Estimates for ideal, clean interfaces

Sr(001)/HfGeO₄(001) by ML-predicted r²SCAN+rVV10 (remark: this method failed a lab check: a work of adhesion's change between two substrates) → work of interfacial separation per unit area 2.2 J/m2
NdCuS₂(001)/HfS₂(0001) stack by ML-predicted r²SCAN+rVV10 → interface separation energy 0.3 J/m2
Nb(110)/Tm₂O₂S(0001) stack by ML-predicted r²SCAN+rVV10 (remark: this method failed a lab check: work of separation) → interface separation energy 2.3 J/m2
hexagonal La(0001)/MgI₂(0001) stack by ML-predicted r²SCAN+rVV10 (remark: this method failed a lab check: work of separation) → interface separation energy 0.3 J/m2